| Formula | Symmetry | System | Method | Remark | Result |
|---|---|---|---|---|---|
| In0.38B0.28Sn0.25Si0.09Ox glass | - | - | ML-r2SCAN+rVV10 | a learned potential made the glass | ΔEf -2.08 eV atom⁻¹ |
| amorphous Hf59Zr19Al17Si5 oxide | - | - | ML-r2SCAN meta-GGA | a learned potential made the glass | εs 17.5 |
| InAsSb (Sb content 12.5%)/AlGaSb (Al content 68.75%) interface on AlSb(001) | - | - | ML-HSE06 + SOC | this method failed a lab check | conduction band offset Ec(Al0.6875Ga0.3125Sb) − Ec(InAs0.875Sb0.125) 1.42 eV |
| Si-B-O-N glass (cation ratio Si:B = 80:20, N/(N+O) = 0.36) | - | - | ML-r2SCAN+rVV10 | a learned potential made the glass | density 2.43 g/cc |
| AsGePr2 | Cmcm | (110) slab | ML-r2SCAN meta-GGA | - | WF 2.93 eV |
| CuCoAuSe3 | Pca21 | - | ML-r2SCAN+rVV10 | - | B0 73 GPa |
| HoN (100) covered by Mg2Si (111) | - | - | ML-r2SCAN+rVV10 | this method failed a lab check | ideal work of separation 0.96 J/m2 |
| Be2Se4Si | Pnma | silicon-on-selenium antisite defect | ML-HSE06 hybrid DFT | further charges may be stable | (0/+) donor level above the valence band 1.27 eV |
| amorphous B77Zr15Mg8 oxynitride with 28% N | - | - | ML-r2SCAN+rVV10 | a learned potential made the glass | elastic modulus (E) 78 GPa |
| Cd2SeS | Pmc21 | - | ML-r2SCAN meta-GGA | without LO-TO splitting | top zone-centre optical mode 275 cm⁻¹ |
| Ge3S14Sb3Sc4SiTa6 | P-3m1 | - | ML-r2SCAN+rVV10 | without LO-TO splitting | top zone-centre optical mode 467 cm⁻¹ |
| RbNa2LiH4 | Cmcm | - | ML-HSE06 hybrid DFT | - | predicted electronic band gap 4.62 eV |